Estimates for ideal, clean interfaces

Crystal; Functional; Remark; Result
I41/amd TbAsO4(100) on P42/mnm SnO2(110); ML-estimated r2SCAN+rVV10; -; ideal work of separation (W_sep) 1.18 J m⁻²
tetragonal strontium hydride chloride (001) covered by orthorhombic Na₂PtO₂(010); ML-estimated r2SCAN+rVV10; -; ideal work of separation (W_sep) 0.42 J m⁻²
face-centered cubic palladium(111) covered by monoclinic Pt₅Se₄(001); ML-estimated r2SCAN+rVV10; -; ideal work of separation (W_sep) 2.17 J m⁻²
tetragonal titanium hydride (112) covered by hexagonal beryllium(0001); ML-estimated r2SCAN+rVV10; -; ideal work of separation (W_sep) 2.46 J m⁻²
hexagonal zirconium diboride (112̄0) covered by tetragonal Cr₅B₃(001); ML-estimated r2SCAN+rVV10; -; ideal work of separation (W_sep) 5.07 J m⁻²
antifluorite dirhodium phosphide (100) covered by tetragonal yttrium disilicide (103); ML-estimated r2SCAN+rVV10; -; ideal work of separation (W_sep) 5.09 J m⁻²
tetragonal praseodymium oxyiodide (001) covered by cubic titanium nitride (100); ML-estimated r2SCAN+rVV10; this method failed a lab check: work of separation; ideal work of separation (W_sep) 0.38 J m⁻²
orthorhombic Li₂PdO₂(001) covered by L21 Co₂FeSi(110); ML-estimated r2SCAN+rVV10; this method failed a lab check: work of separation; ideal work of separation (W_sep) 1.13 J m⁻²
calcium(111) on rhenium diboride (112̄0); ML-estimated r2SCAN+rVV10; this method has passed no lab check, and failed one on pairs that react; separation work 2.98 J m⁻²
Cmcm ScSi(010) on Pnma SrH2(100); ML-estimated r2SCAN+rVV10; this method failed a lab check: work of separation; ideal work of separation (W_sep) 1.49 J m⁻²
Fm-3m Pd(100) on Pnma YScO3(100); ML-estimated r2SCAN+rVV10; this method failed a lab check: work of separation; ideal work of separation (W_sep) 1.7 J m⁻²
t-ZrO₂(100) covered by tetragonal Hf₂Ge(101); ML-estimated r2SCAN+rVV10; this method failed a lab check: work of separation; ideal work of separation (W_sep) 1.8 J m⁻²
cubic AuZn(111) covered by cubic LaPt₂(100); ML-estimated r2SCAN+rVV10; -; ideal work of separation (W_sep) 2.68 J m⁻²
monoclinic barium bismuthate (010) covered by orthorhombic indium oxyfluoride (101); ML-estimated r2SCAN+rVV10; -; ideal work of separation (W_sep) 1.49 J m⁻²
tetragonal Cs₂HgO₂(001) covered by cubic Mg₃NF₃(100); ML-estimated r2SCAN+rVV10; -; ideal work of separation (W_sep) 1.47 J m⁻²
monoclinic gallium oxide (100) covered by hexagonal vanadium diboride (101̄2); ML-estimated r2SCAN+rVV10; this method failed a lab check: work of separation; ideal work of separation (W_sep) 1.94 J m⁻²